Machine-learning estimates, not calculations

| compound | theory | remark | result |
|---|---|---|---|
| film of Sr(001) on VC(001) (rock salt structure) | ML-r2SCAN+rVV10 | this method has passed no lab check, and failed one on pairs that react | separation work 1.5 J m-2 |
| RuAl(111) [Pm-3m] grown on ThN(111) [Fm-3m] | ML-r2SCAN+rVV10 | - | ideal work of separation (W_sep) 4.82 J m-2 |
| film of Zn(0001) on BaO-terminated BaSnO3(001) (cubic perovskite structure) | ML-r2SCAN+rVV10 | this method failed a lab check: a work of adhesion's change between two substrates | separation work 0.86 J m-2 |
| Zr(0001) [P63/mmc] grown on ScF3(110) [Pm-3m] | ML-r2SCAN+rVV10 | this method failed a lab check: work of separation | ideal work of separation (W_sep) 1.26 J m-2 |
| P63/mmc Co(10-10) on F-43m BP(111)B | ML-r2SCAN+rVV10 | this method failed a lab check: work of separation | ideal work of separation (W_sep) 2.65 J m-2 |
| SrHfO3(001) [Pnma] grown on Ba3V2O8(01-12) [R-3m] | ML-r2SCAN+rVV10 | - | ideal work of separation (W_sep) 1.24 J m-2 |
| Pm-3n W(110) on P21/c MoO2(10-1) | ML-r2SCAN+rVV10 | - | ideal work of separation (W_sep) 3.04 J m-2 |
| Ta2C(0001) [P-3m1] grown on Zr5Ge3(0001) [P63/mcm] | ML-r2SCAN+rVV10 | - | ideal work of separation (W_sep) 4.2 J m-2 |
| GaN(10-10) [P63mc] grown on Al2O3(11-23) [R-3c] | ML-r2SCAN+rVV10 | - | ideal work of separation (W_sep) 1.88 J m-2 |
| Zn2V2O7(110) [C2/m] grown on MgF2(100) [P42/mnm] | ML-r2SCAN+rVV10 | - | ideal work of separation (W_sep) 0.76 J m-2 |
| ErMg(110) [Pm-3m] grown on BiOBr(001) [P4/nmm] | ML-r2SCAN+rVV10 | this method failed a lab check: work of separation | ideal work of separation (W_sep) 1.2 J m-2 |
| film of Zn(0001) on BaF2(111) (fluorite structure) | ML-r2SCAN+rVV10 | this method failed a lab check: a work of adhesion's change between two substrates | separation work 0.36 J m-2 |
| Ba2Nb5O9(001) [P4/mmm] grown on KNdTe2(10-14) [R-3m] | ML-r2SCAN+rVV10 | this method failed a lab check: work of separation | ideal work of separation (W_sep) 0.85 J m-2 |
| WN(0001) [P-6m2] grown on KI(100) [Fm-3m] | ML-r2SCAN+rVV10 | this method failed a lab check: work of separation | ideal work of separation (W_sep) 0.71 J m-2 |
| CuAlO2(01-12) [R-3m] grown on PbZrO3(011) [Pbam] | ML-r2SCAN+rVV10 | - | ideal work of separation (W_sep) 0.86 J m-2 |
| Sr2TiO4(001) [I4/mmm] grown on AlP(100) [F-43m] | ML-r2SCAN+rVV10 | - | ideal work of separation (W_sep) 1.75 J m-2 |